Estimates, from a fitted model

For each compound: ML-estimated volume per atom V₀ [Å³ per atom]; ML-estimated thermal conductivity k [W m⁻¹ K⁻¹]; ML-estimated characteristic Debye temperature [kelvin]; ML-estimated highest zone-center phonon frequency [cm⁻¹]
AsSnY₂, 26.0, 12.5, 300, 212
MgZn₂MoN₄, 12.49, 9.0, 500, 871
GeWO₄, 10.74, 6.5, 510, 835
(NH₄)₂PbCl₆, 15.38, 0.75, 200, 2498
KMn₃P₃H₄O₁₂F₂, 11.24, 1.57, 450, 2226
MnBO₃, 9.08, 10.9, 630, 1259
Y₆Sn₄Pt₁₃, 19.26, 10.3, 240, 215
NaFeAs₂O₇, 12.61, 3.93, 430, 978
Sr2V2Te2O11, 14.95, 1.70, 320, 917
Cu₉AgS₆F₇, 14.64, 1.00, 260, 479
RbH₆Si₂S₂NO₄, 13.22, 1.03, 310, 2859
CsRb₄VSe₁₀, 33.1, 0.434, 140, 350
ZnH₈Cl₂O₄, 11.02, 1.45, 310, 3296
LuScO₃, 12.04, 3.33, 490, 668
CaBr2O6, 15.42, 1.96, 280, 842
Sr2Eu2Te3O2, 26.6, 1.30, 190, 341
GaSrF₅, 13.52, 2.06, 340, 606
Te₆N₂O₁₁, 15.40, 1.56, 230, 1022
Li₃H₇Ru, 8.35, 2.43, 500, 1795
Au₀.₆Li₂.₄Bi, 19.08, 11.3, 200, 352
MoSr₂Mn₂V₄O₁₄, 13.14, 2.03, 400, 909
Sr₃VZn₂F₃, 20.8, 1.56, 270, 312
Na₂RbAlI₆, 40.9, 0.369, 110, 289
Sr0.96Pb0.04FeO2.979, 11.66, 5.3, 490, 559
AlAgCCl4O, 25.9, 0.70, 140, 1313
BaCa₂Ag₃Sb₂As, 25.6, 1.02, 220, 198
Ge₃Rh, 16.79, 10.1, 350, 262
Fe3As2O10, 11.64, 6.8, 460, 920
K₄Ga₃F₁₂, 14.02, 3.56, 370, 561
Re₃As₄, 16.43, 9.9, 350, 292
DyPb₄Au₃, 24.2, 20.4, 130, 132
Zn(AgO)₂, 13.83, 1.72, 220, 565